Estimated by a model fitted to DFT

Fd-3m LiGa(111) on R-3m KDyS2(10-11); ML-r²SCAN+rVV10 (remark: this method failed a lab check: work of separation); work of separation: 0.8 J/m²